These calculated values have been blurred a little, so none is exact

According to approximate HSE06, a nearest-neighbor pair of N at an O site and substitutional F on the O sublattice in ZrSiO4 (I41/amd) (remark: F_O–N_O(+5) may not be converged; the host may rearrange around F_O–N_O(+5)) has a transition level above valence band (+5/+2) of 1.07 eV.
At the approximate r2SCAN level, migration of interstitial La in BAs (F-43m) (zinc-blende, charge +3) (remark: r2SCAN's barrier changed by -0.31 eV from the smaller supercell to the larger, so it may not be converged in the cell's size; The final single points moved r2SCAN's barrier by +0.19 eV, so it depends on the k-points, or on which electronic state a run finds) shows a migration barrier (in all three dimensions) of 1.76 eV.
According to approximate HSE06, a single Sb atom replacing Si next to substitutional Bi on the Si site in silicon has a binding energy (positive if they attract) (Bi_Si(+1) + Sb_Si(+1) → Bi_Si–Sb_Si(+2)) of -0.22 eV.
According to approximate HSE06, the Ca_Zr-Ge_Zr pair in m-ZrO2 (remark: the host may rearrange around Ca_Zr–Ge_Zr(0); the host may rearrange around Ca_Zr(0)) has a binding energy with pair and constituents neutral of 0.92 eV.
At the approximate HSE06 level, Mn migration by the interstitial mechanism in Si2N2O (Cmc21) (orthorhombic, charge +2, unpaired electrons: 5) shows a hopping barrier for long-range diffusion (along [0 0 1]) of 1.12 eV.
According to approximate r2SCAN, the interstitial Al atom [+3] in InGaZnO4 (ordered crystalline) (remark: r2SCAN's barrier changed by +0.46 eV from the smaller supercell to the larger, so it may not be converged in the cell's size; In r2SCAN a form with the displaced host atom further from the guest, or the host further rearranged, lies up to 0.2 eV below the lowest compact form) has a rate-limiting migration barrier (along [0 1 0]) of 1.92 eV.
According to approximate r2SCAN, mobile interstitial Ti in charge state +2 in BN (zinc-blende) has a migration barrier (in all three dimensions) of 1.35 eV.
At the approximate r2SCAN level, the +3 state of F_O with a neighbouring V_O in GeO2 (P42/mnm) (rutile) (remark: The guest and the vacancy have formal charges of one sign, so they may repel, and be kept together only by the definition) shows a migration barrier (along [0 0 1]) of 1.71 eV.
According to approximate HSE06, the N_O-N_O pair in bixbyite Y2O3 (remark: N_O–N_O(+4) may not be converged; the host may rearrange around N_O–N_O(+4)) has a complex binding energy for total charge +4 of 3.06 eV.
According to approximate HSE06, a complex of Si on the Ga site and an extra, interstitial F atom in wurtzite GaN (P63mc) (remark: Si_Ga–F_i(+2) can rearrange into a lower defect; F_i can rearrange into a lower defect) has a complex binding energy with E_F at the valence band's top of -0.16 eV.
According to approximate r2SCAN, In interstitial carrying total charge +3 in BeO (P63mc) (wurtzite) (remark: In r2SCAN a form with the displaced host atom further from the guest, or the host further rearranged, lies up to 0.2 eV below the lowest compact form) has a migration barrier (within the (0 0 1) plane) of 2.52 eV.
At the approximate HSE06 level, a single Ag atom replacing Zn with an interstitial H atom as its nearest neighbour in zinc-blende ZnS shows a fixed-charge binding energy (q = -2) of -0.47 eV.